formula	functional	remark	work of interfacial separation per unit area [J m-2]
Ni (111) on top of LaAlO3 (10−14)	ML-r2SCAN+rVV10	this method failed a lab check	1.47
V (110) on top of Sr-terminated SrZrO3 (010)	ML-r2SCAN+rVV10	this method failed a lab check	1.46
Ag(111) on Mo-ended MoC(0001) (tungsten carbide structure)	ML-r2SCAN+rVV10	this method failed a lab check	2.97
Os(0001) on ThO2(111) (fluorite structure)	ML-r2SCAN+rVV10	this method failed a lab check	1.35